Surrogate-model predictions for real and hypothetical materials (not calculations)

According to ML-r2SCAN+rVV10, the TaS2Sn2 bilayer (remark: this method failed a lab check) has a work of separation W_sep of 0.400 J m-2.
According to ML-r2SCAN with HSE06 band edges, an Y2In/AlGaN2 (10-10) Schottky contact (remark: this method failed a lab check) has an n-type Schottky barrier height of 1.82 eV.